Machine-learning estimates for possibly hypothetical materials (not calculations):

| compound | symmetry | system | theory | remark | defect's deepest level, from the nearer band edge [eV] |
|---|---|---|---|---|---|
| leiteite ZnAs2O4 | - | Sn_As | ML-r2SCAN+rVV10, against HSE06's band edges | - | 2.17 |
| LuTaO4 | P2/c | interstitial Ag | ML-r2SCAN, against HSE06's band edges | - | 1.63 |
| CaTiO3 | Pnma | vanadium-on-Ti substitution | ML-r2SCAN, against HSE06's band edges | - | 1.37 |
| Al3GaO6 | Ia-3 | Be_i | ML-r2SCAN, against HSE06's band edges | - | 1.02 |
| AlHf2TaO8 | P2 | interstitial Ni | ML-r2SCAN, against HSE06's band edges | - | 2.30 |
| SrClF | P4/nmm | H_i | ML-r2SCAN+rVV10, against HSE06's band edges | - | 2.90 |
| Ti2ON2 | P1 | Tl_Ti | ML-r2SCAN, against HSE06's band edges | - | 0.83 |
| In2Ga7AlAs10 | P1 | interstitial Mg | ML-r2SCAN+rVV10, against HSE06's band edges | - | 0.204 |
| Ga4SiO8 | C2/m | H_i | ML-r2SCAN, against HSE06's band edges | - | 0.67 |
| Ge3Si9N16 | P-6 | Al_Si | ML-r2SCAN, against HSE06's band edges | - | 0.91 |
| Mg5Mn2O7 | C2/m | interstitial Zr | ML-r2SCAN, against HSE06's band edges | - | 1.59 |
| LiPtRhO4 | P4122 | Sb_O | ML-r2SCAN, against HSE06's band edges | - | 1.35 |
| Cu2HgSiTe2Se2 | C2 | Mg_i | ML-r2SCAN+rVV10, against HSE06's band edges | - | 0.187 |
| GaAlO3 | R-3 | Cu_Ga | ML-r2SCAN, against HSE06's band edges | - | 2.81 |
| SrInGaF6 | P312 | V_F | ML-r2SCAN, against HSE06's band edges | - | 2.04 |
| Bi2Se3 | Pnma | P_Se | ML-r2SCAN+rVV10, against HSE06's band edges | - | 0.63 |
| SiTeS | P21/c | N_S | ML-r2SCAN+rVV10, against HSE06's band edges | - | 0.83 |
| MgMo2O7 | P21/c | F_i | ML-r2SCAN, against HSE06's band edges | - | 1.99 |
| BiInS3 | P21/m | Pt_Bi | ML-r2SCAN+rVV10, against HSE06's band edges | - | 0.90 |
| LiGaSi2N4 | I-4 | Ta_Si | ML-r2SCAN, against HSE06's band edges | - | 1.17 |
| Er2ZnS4 | Pnma | P_S | ML-r2SCAN, against HSE06's band edges | 4f levels left out | 1.22 |
| Cd2ZnS3 | Imm2 | P on S's site | ML-r2SCAN, against HSE06's band edges | - | 0.90 |
| Ga2Se3 | Cc | Sr_Ga | ML-r2SCAN, against HSE06's band edges | - | 0.69 |
| MgB7 | Imma | Ni_i | ML-r2SCAN, against HSE06's band edges | - | 0.84 |